According to ML-HSE06 + SOC, trigonal BiGaTe3 (P-31m) has an electron band mass of 0.187 m₀. According to ML-r²SCAN, CsFr2RuO4 (I-4m2) has an electron band mass of 10.4 m₀. At the ML-r²SCAN+rVV10 level, orthorhombic H6Ge2O (P212121) shows an electron band mass of 1.03 m₀. At the ML-r²SCAN+rVV10 level, monoclinic Ge2OF2 (P21/m) shows an electron band mass of 0.99 m₀. According to ML-r²SCAN, MgZrCuAuF12 (P21/m) has an electron band mass of 7.5 m₀. At the ML-r²SCAN+rVV10 level, triclinic C16H28Br2O4 (P-1) shows an electron band mass of 6.7 m₀. At the ML-r²SCAN+rVV10 level, ZnSiF6 (R-3) shows an electron band mass of 0.57 m₀. According to ML-r²SCAN, monoclinic NaTlCuF6 (P21/c) has an electron band mass of 1.25 m₀. At the ML-r²SCAN+U+rVV10 level, FrCdCrCl6 (P21/c) shows an electron band mass of 14.0 m₀. At the ML-r²SCAN level, hexagonal MgRe3Hg2F18 (P-6m2) shows an electron band mass of 5.4 m₀. At the ML-r²SCAN level, AlPaBr4Cl3F (P1) shows an electron band mass of 48 m₀. According to ML-r²SCAN+rVV10, Bi2ZrO5 (P42/n) has an electron band mass of 0.54 m₀. At the ML-r²SCAN+U+rVV10 level, monoclinic SbBr2·2H2O (C2/m) shows an electron band mass of 0.75 m₀. According to ML-r²SCAN, trigonal Ba3SnSi2O8 (P-3m1) has an electron band mass of 1.28 m₀. According to ML-r²SCAN+rVV10, monoclinic Rb2K3CsCl6 (C2/m) has an electron band mass of 0.44 m₀. According to ML-r²SCAN, hexagonal Eu(SH)Cl (P63mc) has an electron band mass of 0.72 m₀. At the ML-r²SCAN level, triclinic CuCd2(PO4)2 (P1) shows an electron band mass of 22.1 m₀. According to ML-r²SCAN+rVV10, triclinic AgSe6Br2 (P-1) has an electron band mass of 2.8 m₀. According to ML-r²SCAN+rVV10, triclinic Cs6Zn11Cd2Se10S6 (P-1) has an electron band mass of 0.253 m₀. At the ML-r²SCAN level, tetragonal Cs2BaHf2O6 (I4/mmm) shows an electron band mass of 0.63 m₀. According to ML-r²SCAN+rVV10, V4Mo3O19 (P21/m) has an electron band mass of 1.27 m₀. At the ML-r²SCAN+rVV10 level, Ge2Si3As (R-3m) shows an electron band mass of 0.30 m₀. According to ML-r²SCAN, monoclinic LiAgAl2S4 (Pc) has an electron band mass of 0.31 m₀. At the ML-r²SCAN level, monoclinic K2ZrO3 (C2/c) shows an electron band mass of 0.62 m₀.